Estimated by a model fitted to DFT

crystal & method & remark & W_sep [J/m^2] \\
\hline
LaYO₃(110) with a Bi(0001) overlayer & ML-estimated r2SCAN+rVV10 & this method failed a lab check: work of separation & 0.4 \\
Ti(0001) on an YVO₄(110) substrate & ML-estimated r2SCAN+rVV10 & this method failed a lab check: a work of adhesion's change between two substrates & 2.4 \\
CaMoO₄(001) with a TbMg(100) overlayer & ML-estimated r2SCAN+rVV10 & this method failed a lab check: work of separation & 2.8 \\
cubic La₂O₃(110) with a Na₂O(110) overlayer & ML-estimated r2SCAN+rVV10 & - & 1.7 \\
Fm-3m Ir(100) on I41/a CaMoO4(101) & ML-estimated r2SCAN+rVV10 & this method failed a lab check: work of separation & 0.9 \\
MgSe(100) with a Ca₂PI(101̄4) overlayer & ML-estimated r2SCAN+rVV10 & - & 0.5 \\
NbAu₂(101̄0) with an YGe₃(010) overlayer & ML-estimated r2SCAN+rVV10 & - & 4.1 \\
Ba(110) on a SrO-terminated SrTiO₃(001) substrate & ML-estimated r2SCAN+rVV10 & this method failed a lab check: a work of adhesion's change between two substrates & 0.6 \\
SnSe₂(0001) with a Li₃As(0001) overlayer & ML-estimated r2SCAN+rVV10 & - & 0.5 \\
RuAl(110) with an Y₂C₃(110) overlayer & ML-estimated r2SCAN+rVV10 & - & 2.8 \\
Pm-3m NbRh3(111) on Fd-3m YRh2(111) & ML-estimated r2SCAN+rVV10 & - & 4 \\
cubic CuI(100) with a CuS₂(100) overlayer & ML-estimated r2SCAN+rVV10 & this method failed a lab check: work of separation & 0.6 \\
TaB(010) with a NbB₂(0001) overlayer & ML-estimated r2SCAN+rVV10 & - & 6 \\
Pm-3m ZrIr3(111) on R-3m Y2C(0001) & ML-estimated r2SCAN+rVV10 & - & 3.6 \\
WC(101̄0) with an IrGe₄(101̄0) overlayer & ML-estimated r2SCAN+rVV10 & - & 2.7 \\
CsBr(110) with an AlSb(100) overlayer & ML-estimated r2SCAN+rVV10 & - & 0.4 \\
Fm-3m Na2S(111) on Pmn21 Ag3AsS4(010) & ML-estimated r2SCAN+rVV10 & - & 0.4 \\
BaH₂(001) with an orthorhombic BaTiO₃(100) overlayer & ML-estimated r2SCAN+rVV10 & - & 1.5 \\
CsBr(110) with a Cu(100) overlayer & ML-estimated r2SCAN+rVV10 & this method failed a lab check: work of separation & 0.5 \\
MoP(101̄0) with a ScS(100) overlayer & ML-estimated r2SCAN+rVV10 & - & 2.3 \\
CuAl₂(110) with a Ta₂AlC(0001) overlayer & ML-estimated r2SCAN+rVV10 & - & 4.1 \\
P4/nmm TaMoN(001) on P-3m1 Sb2Te(0001) & ML-estimated r2SCAN+rVV10 & - & 0.8 \\
P63/mmc Mg(0001) on Pnma BaCl2(001) & ML-estimated r2SCAN+rVV10 & this method failed a lab check: work of separation & 0.3 \\
tetragonal GeO₂(100) with a WC(101̄1) overlayer & ML-estimated r2SCAN+rVV10 & this method failed a lab check: work of separation & 2.8 \\